ML-DFT (r2SCAN) gives Al1 Ba1 Ge2 Pt1 [P4/nmm] a 400–700 nm absorption cross section per volume of a sphere in water in the small-particle limit of 16.9 μm²/μm³.
ML-r²SCAN+SOC gives C₆H₁₈Cl₄N₂Mn [P1̄] an electronic band gap at the r2SCAN+SOC level of 3.33 eV.
ML-r²SCAN+rVV10 predicts that Pb6BiO7Cl [Cmcm] has an electron mass parallel to the c-axis of 0.46 m₀.
ML-DFT (r2SCAN) gives Ag14 Ca2 Cu11 Zn4 [Cm] an elastic modulus (E) of 78 GPa.
ML-hybrid DFT (HSE06) predicts that Na2BiInS4 [R-3m] has an estimated lowest direct bandgap of 2.56 eV.
ML-DFT (r2SCAN) predicts that Be1 Ca6 H9 Sb12 Zn2 [P4̄m2] has a 400–700 nm absorption cross section per volume of a sphere in water in the small-particle limit of 10.7 μm²/μm³.
ML-DFT (r2SCAN) gives C3 Ge2 La6 S1 [C2/m] an interband ε2 at 3 eV of 8.8.
ML-DFT (r2SCAN) predicts that Au1 Pb2 Rh1 [P4/mmm] has a reflectivity for light of wavelength 650 nm of 58.9 %.